Output of a DFT surrogate for possibly hypothetical materials.

ML-HSE06 + SOC run on In0.125Al0.375Ga0.5N/InGaN (In fraction 0.125), strained to Al0.1875Ga0.8125N (10−10) (remark: this method failed a lab check) finished: VBO (first layer relative to the second layer) = -0.28 eV
ML-r2SCAN run on Ti3GeC2 in P63/mmc finished: bulk resistivity at room temperature = 18.1 micro-ohm cm
ML-r2SCAN with HSE06's shift run on GeTeSe glass (atomic ratio Ge:Te:Se = 16:14:70) (remark: a learned potential made the glass; this method failed a lab check) finished: estimated Tauc gap = 1.35 eV
ML-HSE06 run on FeAgF3 in C2/c finished: electronic dielectric constant = 2.79
ML-HSE06 run on CaTaNaO6 in P1 finished: electronic dielectric constant = 2.97
ML-r2SCAN run on TaP2 in C2/m, (001) slab finished: surface energy per unit area = 1.78 J m-2
ML-r2SCAN run on Ti13Y5O30 in P4/m finished: formation energy from the elements = -3.45 eV/atom
ML-r2SCAN with HSE06 band edges run on MgSiN2 in Pna21, Si on the N site (remark: further charges may be stable) finished: (1+/0) defect level above the top of the valence band = 1.80 eV
ML-r2SCAN run on Tc3V4Ag in Im-3m, (110) slab finished: surface energy per unit area = 2.48 J m-2
ML-r2SCAN run on amorphous Si93Al7 oxynitride with 9% N (remark: a learned potential made the glass) finished: ε(0) = 4.31
ML-HSEsol run on InBi8Be15Cu8Te32 in P-4 finished: formation energy from the elements = -0.29 eV/atom
ML-r2SCAN+D3 run on SiSeS glass (atomic ratio Si:Se:S = 34:42:24) (remark: a learned potential made the glass) finished: estimated Eg (without band tails) = 2.60 eV
ML-HSE06 + SOC run on ZnCdSe (Zn fraction 0.5)/InGaAs (In fraction 0.8125), strained to In0.875Ga0.125As (001) (remark: this method failed a lab check) finished: CBO (second layer relative to the first layer) = -0.47 eV
ML-r2SCAN+U run on orthorhombic FeGdO3, (100) slab, from the bulk band edges finished: IP = 6.21 eV
ML-r2SCAN run on Ag6Y9Te15O5 in I4132 finished: estimated electronic band gap = 0.00 eV
ML-r2SCAN run on Pd2LaSi in Cmcm finished: formation energy from the elements = -0.94 eV/atom